Estimates for ideal, clean interfaces

surrogate r2SCAN+rVV10 run on film of orthorhombic Nb₂B₃(010) on fcc Au(100) finished: work of interfacial separation = 3.46 J/m^2
surrogate r2SCAN+rVV10 run on film of cubic TmMg(110) on cubic V₃Ge(110) finished: work of interfacial separation = 3.12 J/m^2
surrogate r2SCAN+rVV10 run on film of fcc Cu(110) on tetragonal AgGaSe₂(101) (remark: this method failed a lab check: work of separation) finished: work of interfacial separation = 1.65 J/m^2
surrogate r2SCAN+rVV10 run on film of hexagonal La(0001) on orthorhombic LiC(011) (remark: this method failed a lab check: work of separation) finished: work of interfacial separation = 1.11 J/m^2
surrogate r2SCAN+rVV10 run on film of cubic CaS(100) on orthorhombic InS(100) finished: work of interfacial separation = 0.5 J/m^2
surrogate r2SCAN+rVV10 run on film of tetragonal CuInSe₂(101) on skutterudite IrAs₃(110) finished: work of interfacial separation = 1 J/m^2
surrogate r2SCAN+rVV10 run on film of cubic ZnSe(100) on tetragonal Ba₂ZnN₂(001) finished: work of interfacial separation = 1.42 J/m^2
surrogate r2SCAN+rVV10 run on film of monoclinic Ga₄GeO₈(001) on rhombohedral SrNiF₆(112̄0) finished: work of interfacial separation = 0.87 J/m^2
surrogate r2SCAN+rVV10 run on I41/amd CaCrO4(100) on F-43m CdSe(110) finished: work of interfacial separation = 0.52 J/m^2
surrogate r2SCAN+rVV10 run on film of cubic GaN(110) on tetragonal ZnSiAs₂(110) finished: work of interfacial separation = 1.09 J/m^2
surrogate r2SCAN+rVV10 run on film of hexagonal Zr(0001) on fluorite-type PrH₂(110) finished: work of interfacial separation = 2.06 J/m^2
surrogate r2SCAN+rVV10 run on film of cubic LaMg(100) on L12 NbRh₃(111) finished: work of interfacial separation = 3.3 J/m^2
surrogate r2SCAN+rVV10 run on film of cubic Yb(100) on bcc Na(110) finished: work of interfacial separation = 0.83 J/m^2
surrogate r2SCAN+rVV10 run on film of rhombohedral IrF₃(011̄2) on tetragonal BaWO₄(101) finished: work of interfacial separation = 0.45 J/m^2
surrogate r2SCAN+rVV10 run on Pnma P2O5(100) on R-3 SbI3(10-11) finished: work of interfacial separation = 0.18 J/m^2
surrogate r2SCAN+rVV10 run on film of MAX-phase Ti₂AlN(0001) on rhombohedral RbYS₂(0001) (remark: this method failed a lab check: work of separation) finished: work of interfacial separation = 0.27 J/m^2